Estimated by a model fitted to DFT

Within ML-HSE06, the Al_Ge-In_Ge complex in rutile GeO2 is found to have a binding energy (positive if they attract) (Al_Ge(0) + In_Ge(0) → Al_Ge–In_Ge(0)) of 0.67 eV.

The nearest-neighbour configuration of the Mo_S substitutional defect and an interstitial H atom in bulk 2H-MoS2 was studied in ML-HSE06 (remark: shallow levels aren't counted), where its thermodynamic +2/+1 level above the valence band equals 0.02 eV.